# Approximate values from a learned model for materials that may not exist (not first-principles results)

With ML-DFT-r2SCAN, we obtain for La₃IrNdO in P2₁/m a real part of the dielectric function at 633 nm of -2.3. With ML-DFT-r2SCAN, we obtain for ScZr₃O₂ in Pmc2₁ a real part of the dielectric function at 633 nm of 3.9. Calculations on LiNbVMoB6 in Pnma with ML-DFT-r2SCAN yield a real part of the dielectric function at 633 nm of 0.5. Calculations on TbSe₂ in P4/nmm with ML-DFT-r2SCAN yield a real part of the dielectric function at 633 nm of 1.0. With ML-DFT-r2SCAN, we obtain for Zn15Fe3CuPd5 in Amm2 a real part of the dielectric function at 633 nm of -10.1. Calculations on Y2Ir4ZnGa3 in P-4m2 with ML-DFT-r2SCAN yield a real part of the dielectric function at 633 nm of 0.5. Calculations on Co2PtSe4 in Fd-3m with ML-DFT-r2SCAN yield a real part of the dielectric function at 633 nm of 4.1. With ML-DFT-r2SCAN, we obtain for Y3CuSi2 in Cmmm a real part of the dielectric function at 633 nm of 2.9. With ML-DFT-r2SCAN, we obtain for BaAgSn₂Ge in I4mm a real part of the dielectric function at 633 nm of 0.7. With ML-DFT-r2SCAN, we obtain for Y₁₄ZnGa in P4/mmm a real part of the dielectric function at 633 nm of -5.4. With ML-DFT-r2SCAN, we obtain for Y₂Ru₄Ga₃Pt in P-4m2 a real part of the dielectric function at 633 nm of -4.5. Calculations on Y5NiIr4 in Immm with ML-DFT-r2SCAN yield a real part of the dielectric function at 633 nm of -7.3. Calculations on Sc₄Al₄AgAu₃ in P4/nmm with ML-DFT-r2SCAN yield a real part of the dielectric function at 633 nm of -2.2. With ML-DFT-r2SCAN, we obtain for Er₂CuAl₃ in R-3m a real part of the dielectric function at 633 nm of -4.4. With ML-DFT-r2SCAN, we obtain for PdAg₂Te₄ in Fd-3m a real part of the dielectric function at 633 nm of -8.8. With ML-DFT-r2SCAN, we obtain for Sr₂NiGa₄Sn₂ in I4/mmm a real part of the dielectric function at 633 nm of -5.9.